Neither calculated nor measured, every value below is a machine-learned model's estimate of what the named method would find. Some random noise has been added.

With surrogate r2SCAN, the relaxed separation work for the RuAl(110)/CaF2(110) (fluorite structure) interface after the addition of N at 2.4 atoms per nm² (remark: not checked against measurements) is 0.4 J/m2.
The relaxed work of separation (cost per unit area of detaching the film, with the impurity on the more favourable face) for CuPd(110) bonded to SiO2(111) (α-cristobalite structure) with O impurities at 1.0e15 cm⁻² in between (remark: this method failed a lab check: a work of adhesion's change between two substrates), according to surrogate r2SCAN+rVV10, is about 0.72 J/m2.
For the Al3Sc(111)/HfSi(210) (FeB structure) junction incorporating Zr impurities at 1.3e15 cm⁻² (remark: not checked against measurements), surrogate r2SCAN gives the work of separation after relaxation as about 2.5 J/m².
Density functional theory with surrogate r2SCAN+rVV10 puts the interfacial work of separation for the Ni(111)-on-Hf-ended orthorhombic perovskite-type SrHfO3(101) interface carrying a sheet density of 6.8e14 O atoms per cm² (remark: this method failed a lab check: a work of adhesion's change between two substrates) at 1.0 J/m².
[surrogate r2SCAN+rVV10] The relaxed work of separation for ZnWO4(010) (wolframite structure) coated with Sn(100), with an amount of N equivalent to 0.30 ML at the boundary (remark: this method failed a lab check: a work of adhesion's change between two substrates) is 0.5 J/m2.
Property: work of separation (relaxed separated slabs minus the joined interface, per unit area, with the impurity on its preferred side); system: the Sb(0001)/TiO2(110) (rutile structure) boundary decorated with O at a dose of 1.3e15 cm^-2 (remark: not checked against measurements); surrogate r2SCAN value: 0.0 J/m².
At the surrogate r2SCAN level, the work of separation (relaxed separated slabs minus the joined interface, per unit area, with the impurity on its preferred side) for the interface between AgMg(110) and GaN(10-10) (wurtzite structure) containing S at a coverage of 2/3 ML (remark: not checked against measurements) is 0.6 J/m².
For the work of separation of TiN(001) in contact with ZrO2(-111) (baddeleyite structure) across an interface containing 11.3 atoms of O per square nanometre (remark: not checked against measurements), surrogate r2SCAN yields 0.17 J/m².
Estimated relaxed separation work (lower of the values for leaving the impurity on the film or on the substrate) for CaF2(111) (fluorite structure) coated with TiAl(101), with 11.8 atoms of Mn per square nanometre at the boundary (remark: this method failed a lab check: a work of adhesion's change between two substrates) (surrogate r2SCAN+rVV10): about 0.55 J/m².
Checked the surrogate r2SCAN work of separation after relaxation for Cd(0001) bonded to SnO(001) (litharge structure) with 8.7 atoms of H per square nanometre in between (remark: not checked against measurements) and got 0.0 J/m2.
